Rh₆Cr₅Sb (Immm); ML-DFT-r2SCAN; free-carrier plasma energy without interband screening: 2.85 eV
Pd₆FeCa (P6₃/mmc); ML-DFT-r2SCAN; E(lowest non-FM order) − E(FM): 10 meV per magnetic atom
Bi₂BaS₄ (Pnma); ML-r2SCAN+rVV10 shifted to the HSE06 gap; n(589 nm): 3.54
C₆H₆O₄ (P2₁/m), T = 300 K; ML-DFT-r2SCAN; upper cut-off frequency enclosing 90% of the integrated spectral thermal conductivity κ(ω): 188 1/cm